Estimated by a model fitted to DFT

hafnon, HfSiO4, single Mo atom replacing Hf adjacent to one P atom in place of a host Si atom / ML-estimated HSE06 (remark: shallow levels aren't counted) / +2/+1 level, VBM-referenced 2.89 eV
α-Al2O3, nearest-neighbour pair of Sc substituting for Al and a vacant Al site / ML-HSE06 (remark: shallow levels aren't counted) / location of ε(+2/+1) above the valence band edge 0.6 eV